Estimated by a model fitted to DFT

Formula & Case & Theory & Result \\
\hline
low quartz (O$_{2}$Si) & As on the Si site complexed with Be on the Si site & estimated HSE06 & complex binding energy (neutral pair from neutral constituents, energy released on pairing) 3.96 eV \\
4H-CSi & Lu on the C site complexed with Se on the C site & estimated HSE06 & complex binding energy (Fermi level in the middle of the gap, energy released on pairing) 0.62 eV \\